Q: What does ML-r²SCAN+SOC give for rhombohedral Br8K3RbTl4 (space group R-3m)?
A: The valence-band spin-splitting energy is 0.0 meV.

Q: What does ML-r²SCAN+SOC give for tetragonal Ce4OS7 (space group I4/m)?
A: The valence-band spin-splitting energy is 0.0 meV.

Q: What does ML-r²SCAN+SOC give for rhombohedral AuCa3LaO6 (space group R-3c)?
A: The valence-band spin-splitting energy is 0.0 meV.

Task: estimate the ML-r²SCAN+SOC result for cubic Cs2P4SiZn3 (space group P-43m).
Answer: valence-band spin-splitting energy 0.0 meV

Q: What does ML-r²SCAN+SOC give for tetragonal Ca2F2O2Zn (space group I4/mmm)?
A: The valence-band spin-splitting energy is 0.0 meV.

Q: What does ML-r²SCAN+SOC give for Pa2S4Se (space group R-3m)?
A: The valence-band spin-splitting energy is 0.0 meV.

Task: estimate the ML-r²SCAN+SOC result for Rb3Mo2O6F3 (space group P63/mmc).
Answer: valence-band spin-splitting energy 0.0 meV

Q: What does ML-r²SCAN+SOC give for tetragonal Na4S5U (space group I4/m)?
A: The valence-band spin-splitting energy is 0.0 meV.

Task: estimate the ML-r²SCAN+SOC result for trigonal O6PdSSr (space group P312).
Answer: valence-band spin-splitting energy 78.0 meV

Q: What does ML-r²SCAN+SOC give for monoclinic C17H18O4S (space group P21)?
A: The valence-band spin-splitting energy is 0.0 meV.

Q: What does ML-r²SCAN+SOC give for rhombohedral AsIr3Se7 (space group R3)?
A: The valence-band spin-splitting energy is 58.3 meV.

Q: What does ML-r²SCAN+SOC give for K5(AsO4)Cl2 (space group Amm2)?
A: The valence-band spin-splitting energy is 0.0 meV.

Task: estimate the ML-r²SCAN+SOC result for BaCa2MgF8 (space group P2/m).
Answer: valence-band spin-splitting energy 0.0 meV

Task: estimate the ML-r²SCAN+SOC result for orthorhombic Bi2Cl7Cs (space group Cmmm).
Answer: valence-band spin-splitting energy 0.0 meV

Task: estimate the ML-r²SCAN+SOC result for monoclinic Ag2Br8CeSr (space group P2/m).
Answer: valence-band spin-splitting energy 0.0 meV

Q: What does ML-r²SCAN+SOC give for monoclinic FSSb (space group P21/c)?
A: The valence-band spin-splitting energy is 0.0 meV.